orthorhombic LaRh (010) deposited on tetragonal AgInSe2 (110) was studied in ML-r2SCAN+rVV10 with HSE06 band edges (remark: this method failed a lab check), where its Schottky barrier Φn equals -0.22 eV.
The (11-1) surface of Pd2Bi5 (space group C2/c) was studied in ML-RPBE, where its RPBE adsorption energy of H equals 0.47 eV.